Surrogate-model predictions for real and hypothetical materials:

We ran ML-r²SCAN on tetragonal Ba<sub>3</sub>PdIn<sub>4</sub> (space group P4/mmm) and found that its root-mean-square Fermi velocity is 5.56 ×10⁵ m/s.
When monoclinic Hf<sub>2</sub>NbB<sub>3</sub> (space group C2/m) is calculated with ML-r²SCAN, the σ<sub>abs</sub>/V for a small spherical nanoparticle in water at λ = 400–700 nm is 13.7 μm²/μm³.
We ran ML-r²SCAN+U and HSE06 on tetragonal CrZrTaO<sub>6</sub> (space group P4<sub>2</sub>nm) and found that its maximum longitudinal g coefficient is 6 mV m/N.
We ran ML-r²SCAN on orthorhombic Ti<sub>6</sub>Co<sub>5</sub>Ba (space group Immm) and found that its lowest Drude plasma frequency is 1.84 eV.